Crystal & Space group & Case & Theory & Remark & Result \\
\hline
(20-1) C₁₃H₁₁N₃O₃S surface & C2 & from the bulk band edges & ML-HSE06 hybrid DFT & - & ionization potential 5.99 eV \\
Li₂ReO₃F₃ & P3m1 & - & ML-r2SCAN+rVV10 & - & elastic shear modulus 23.8 GPa \\
Tm₂O₂(CN₂) & P-3m1 & T = 300 K & ML-r2SCAN meta-GGA & - & monoisotopic lattice thermal conductivity 9.3 W/(m K) \\
AlPO₄ & Pmn2₁ & hydrogen interstitial & an ML model of the study of a defect (r2SCAN, against HSE06's band edges) & further charges may be stable & mid-gap defect formation energy in the most favourable chemical-potential limit 1.81 eV \\
Ta13TiNi2S14 & P2/c & (121) surface & ML-r2SCAN meta-GGA & - & surface energy 1.03 J m⁻² \\
GaAs(100)/Nb₃Au₂ interface & - & - & ML-r2SCAN meta-GGA & - & energy per unit interface area 0.56 J m⁻² \\
crystalline Nb3VN4 on amorphous ZrO2 with 4.5 O/nm² between them & - & - & ML-r2SCAN meta-GGA & a learned potential made the glass; this method failed a lab check & effective metal work function 4.71 eV \\
Na2CaHfBNO4 & P-1 & - & ML-r2SCAN meta-GGA & - & bulk modulus 100 GPa \\